Learned estimates of DFT results (not first-principles results)

When Al₈V₅NiPd₅Au₂ (No. 55) is calculated with ML-r2SCAN, the formation energy is -0.57 eV per atom.
When MnCu₄Al₅ (No. 123) is calculated with ML-r2SCAN, the formation energy is -0.22 eV per atom.
When TeCaPdSi3 (Fmmm) is calculated with ML-r2SCAN, the formation energy is -0.48 eV per atom.
We ran ML-r2SCAN on Ti₅MoAl₂ (No. 38) and found that its formation energy is -0.26 eV per atom.
When CaFe₂Rh₂ (No. 127) is calculated with ML-r2SCAN, the formation energy is -0.16 eV per atom.
We ran ML-r2SCAN+U on Ca₃GaPtO₇ (No. 107) and found that its formation energy is -2.25 eV per atom.
We ran ML-r2SCAN on Ba₉Fe₃N₁₀ (No. 176) and found that its formation energy is -0.71 eV per atom.
When C₂₄H₁₆O₄ (No. 5) is calculated with ML-r2SCAN+rVV10, the formation energy is -0.10 eV per atom.